Rough figures, taken from calculations and perturbed at random

Q: What does approximate HSE06 give for Si replacing a Hf atom next to an extra, interstitial F atom in monoclinic HfO2 (remark: some electrons of Si_Hf–F_i(-3) may be the host's own; Si_Hf–F_i can rearrange into a lower defect)?
A: The ε(-1/-3) above the valence band maximum is 4.28 eV.